Rough figures, taken from calculations and perturbed at random.

If you need the segregation energy from the bulk for a-Ti0.50(Si,Ge)0.50/Si0.5Ge0.5 contact sample no. 10 with P_Ge at film site no. 11 (6 Ti + 2 Si coordination), approximate HSE06 (VASP, unrelaxed, k points: 2) gives -1.64 eV.
Entry for C_Ge at the a-Ni0.50Ge0.50/Ge contact (plane 1, site 2, 4 Ge neighbours, sample 1): approximate r²SCAN (VASP, relaxed) segregation energy from the bulk = about -0.28 eV.
Evaluating the segregation energy from the bulk for Sb for Si in plane 2 (site 4, with 1 Ti and 4 Si as neighbours) at a contact of amorphous Ti0.50Si0.50 on Si, sample 15 with approximate r²SCAN (VASP, relaxed) gives about -0.70 eV.
For reference, the approximate r²SCAN (VASP, relaxed) segregation energy from the bulk for a substitutional antimony impurity at the a-Ti0.50(Si,Ge)0.50-on-Si0.5Ge0.5 contact (sample 16, atomic plane 3, Si site 1, first shell of 2 Ge and 2 Si) is about -1.3 eV.
For the P dopant occupying void site 2, surrounded by 3 Ti and 5 Si atoms, in the film of amorphous-Ti0.50Si0.50-on-Si contact sample 23, we find the approximate r²SCAN (VASP, unrelaxed, k points: 2) segregation energy from the bulk to be about 2.8 eV.
According to approximate r²SCAN (Ansatz, on VASP's structure), the segregation energy from the bulk for Ga for Si in the film (site 6, with 7 Ti as neighbours) at a contact of amorphous Ti0.50Si0.50 on Si, sample 15 equals about -0.04 eV.
Method: approximate HSE06 (VASP, unrelaxed); property: segregation energy from the bulk; structure: P-doped a-Ti0.50Si0.50/Si contact sample 7 (dopant on Si site 3, layer 1, coordination: 4 Ti + 2 Si); value: -1.3 eV.
For Sb_Si at the a-Ti0.50Si0.50/Si contact (plane 3, site 3, 4 Si neighbours, sample 1), we find the approximate r²SCAN (VASP, relaxed) segregation energy from the bulk to be about -0.33 eV.
Going by approximate r²SCAN (VASP, relaxed), the segregation energy from the bulk for C in a void of the film (site 3, with 2 Ti, 1 Ge and 3 Si as neighbours) at a contact of amorphous Ti0.50(Si,Ge)0.50 on Si0.5Ge0.5, sample 10 should be about -0.81 eV.
Turning to In for Si in plane 2 (site 4, with 4 Si as neighbours) at a contact of amorphous Ti0.50Si0.50 on Si, sample 24, the approximate r²SCAN (VASP, relaxed) segregation energy from the bulk amounts to about -0.50 eV.
In the approximate r²SCAN (VASP, relaxed) description of Se substituting for Si in the film (site 6, 7 Ti and 2 Si neighbors) of the amorphous Ti0.50Si0.50/Si contact (wide sample 3), the segregation energy from the bulk is about -1.09 eV.
In approximate HSE06 (VASP, unrelaxed), the segregation energy from the bulk associated with Ga-doped a-Ti0.50Si0.50/Si contact sample 6 (dopant on Si site 3, layer 1, coordination: 4 Ti + 2 Si) is -1.0 eV.
Using approximate HSE06 + SOC, we find that the segregation energy from the bulk for the Al-doped a-Ti0.50Si0.50/Si contact (sample 1, dopant on Si site 5 in the film, coordination 5 Ti + 3 Si) is about -1.3 eV.
Q: What is the approximate HSE06 + SOC segregation energy from the bulk for In_Si at the a-Ti0.50Si0.50/Si contact (plane 5, site 1, 4 Si neighbours, sample 10)? A: about -0.4 eV.
With exchange and correlation described by approximate HSE06 + SOC, the segregation energy from the bulk for a substitutional boron impurity at the a-Ti0.33(Si,Ge)0.67-on-Si0.5Ge0.5 contact (sample 1, atomic plane 3, Si site 2, first shell of 2 Ge and 2 Si) is about 0.00 eV.
With exchange and correlation described by approximate r²SCAN (VASP, relaxed), the segregation energy from the bulk for P for Ge in plane 3 (site 3, with 3 Ge and 1 Si as neighbours) at a contact of amorphous Ti0.33(Si,Ge)0.67 on Si0.5Ge0.5, sample 4 is about -0.32 eV.
